| formula | space group | system | functional | result |
|---|---|---|---|---|
| CsBiGeTe3 | P2_1/m | neutral Te-site vacancy, Te-rich | ML-r²SCAN | E_form 1.72 eV |
| LiBe2InTe4 | I-42m | - | ML-HSE | ΔH_f -0.60 eV atom⁻¹ |
| Rb2CaSnCl6 | P2_1/c | - | ML-r²SCAN+rVV10 | m_e* 1.05 m0 |
| Zn6P2I2Br3Cl | Pc | - | ML-r²SCAN+rVV10 | estimated band gap 2.42 eV |